Estimates, from a fitted model

For each compound: ML-estimated lattice parameter a [ångströms]; ML-estimated Young's modulus [GPa]
Ni0.23Cu0.77Nd2S4 (Fd-3m) | 10.6, 90
GdCr6Si6 (P6/mmm) | 5.81, 270
EuPd2Cr2 (I4/mmm, #139) | 5.37, 93
DyPdLi4 (F-43m, #216) | 8.3, 28.1
CsCeF4 (Fm-3m, #225) | 6.7, 52
Rb2Ga3 (I4/mmm, #139) | 6.20, 33.5
KBaCS3F (P-6m2, #187) | 7.0, 28.6
Fe0.03Al0.97 (Fm-3m, #225) | 7.2, 104
CoAs2.4C3H9N3.6 (R-3, #148) | 10.6, 23.6
Sc2InCu1.6Ni0.4 (P4/mbm, #127) | 7.9, 118
Ba0.05Sr0.95Mg2As2 (P-3m1, #164) | 4.43, 88
Tb4Mn2As5 (P-3m1, #164) | 4.59, 106
Mn5Si0.41B2P0.59 (I4/mcm) | 5.74, 278
BaAlSnH (P3m1, #156) | 4.53, 71
Ta2PbO6 (R3m, #160) | 5.88, 186
Sc6Ni16Ge7 (Fm-3m, #225) | 8.5, 181
La2SrTe2F4 (I4/mmm, #139) | 4.35, 82
Y2GeCl2 (R-3m, #166) | 4.05, 54
CaPbAu2 (Fm-3m, #225) | 7.1, 49.0
Yb2Al3.05Ge2.7Si0.3 (R-3c, #167) | 6.3, 102
Sm2Ni1.93Al0.15Cd0.85 (P4/mbm, #127) | 8.0, 79
Cd(AlGe)2 (P-3m1, #164) | 4.34, 71
TlPb (P4/nmm, #129) | 3.83, 20.7
PrMn20Ir2 (Fd-3m, #227) | 10.2, 172
SrCu4P3 (P4/mmm, #123) | 4.39, 118
Pr0.8832Gd0.0768Cr1.92Mo0.12 (Fd-3m, #227) | 9.8, 67
SrNi2Si2 (I4/mmm, #139) | 4.07, 126
Tl2InAgF6 (Fm-3m, #225) | 8.9, 37.7
YFe1.87Co0.13Si2 (I4/mmm, #139) | 3.87, 185
Ga2S9Cl6 (I4_1/a, #88) | 10.7, 13.7
RbZnCl3 (P6_3/mmc, #194) | 7.6, 19.7
Ce9Al4 (I4/m, #87) | 9.2, 49.8